{"compound": "NaHoS₂", "space_group": "R3̄m", "method": "ML-HSE06 hybrid DFT", "electronic permittivity": 4.66}